Machine-learning estimates, not calculations

ML-estimated HSE06 run on monoclinic HfO2, Be_Hf-V_Hf pair finished: binding energy of the neutral pair = 1.62 eV
ML-predicted HSE06 run on 4H-SiC (P63mc), N-on-C substitution next to Cl at an interstitial site finished: binding energy of the complex formed via N_C(+1) + Cl_i(-1) → N_C–Cl_i(0) = 1.16 eV